Estimates, from a fitted model

# ML-estimated Young's modulus [GPa]; ML-estimated Debye temperature [kelvin]; ML-estimated shear modulus μ [GPa]; ML-estimated volume per atom [Å³]; ML-estimated thermal conductivity [W/m·K]
Nb2SnC0.96N0.04: 215 360 80 15.5 26.5
KCoO: 45.4 270 17 19.2 3.79
Ti0.38Ta0.53V0.09N0.5C0.5: 465 616 190 10.4 20.8
HoNbSe4 (I41/amd): 63 220 25 25 1.58
AlZr₆CN₄: 297 544 120 13.6 11.0
Si₃Pt₅: 187 279 68 15.0 51
Ti₀.₇₅W₂.₂₅Al: 309 399 120 15.5 20.3
Se₃Sn₄: 45.7 192 18 27 1.23
Co₂Cd: 119 295 43 13.9 28.5
Ti2Al8C9N: 292 789 120 10.8 9.1
Ti₃Si₀.₆Ge₀.₄C₂ (P6₃/mmc): 322 742 140 12.1 32.4
Re₀.₇Fe₀.₃: 392 387 150 13.6 20.4
Sn₃CrZr₅: 161 292 63 21 4.08
Er₀.₄₀₀₂Tb₀.₂₆₆₈Yb₀.₆₆₇Lu₀.₆₆₇Si₂O₇: 189 476 68 12.7 3.98
CoZrAs: 237 440 90 15.2 7.8
Fe2MoO6: 180 517 68 11.0 6.2